Formula	Symmetry	Method	Remark	Predicted energy gap [eV]
monoclinic Ta5Hf2Dy3S3N12	P2_1/c	ML-HSE06	4f levels left out	1.55
Pr6In3Ag2Te13	P-3m1	ML-HSE06	4f levels left out	0.00
monoclinic C4H3Cl2NS	P2_1/c	ML-HSE06	-	3.92
Ac9In3Sn3N5	P-4m2	ML-HSE06	-	0.00
trigonal NiNa2O2	P-3m1	ML-HSE06	-	4.22
rhombohedral InAuCuS3	R3m	ML-HSEsol	-	0.00
orthorhombic SnLi2TeO6	Pnn2	ML-G0W0 with spin-orbit coupling	-	5.10
monoclinic C4H6O4	P2_1/c	ML-HSE06	-	6.68
SrLu2H4O2	P-3m1	ML-PBE0	-	3.26
hexagonal TiCeO2F4	P6_3/m	ML-HSE06	-	3.89
monoclinic SnBa3O5	P2_1	ML-HSE06	-	4.03
trigonal GeN2S3O14	P321	ML-HSE06	-	3.76
triclinic Ti2FeGeIr2Se	P1	ML-DD-RSH-CAM with spin-orbit coupling	-	1.05
cubic W2InTlO8	P4_332	ML-DD-r2SCANH with spin-orbit coupling	-	6.56
triclinic IrIn24As7Se48	P1	ML-HSE06	-	1.24
FrSbS2	C2/c	ML-GW (G₀W₀@r2SCAN)	-	3.30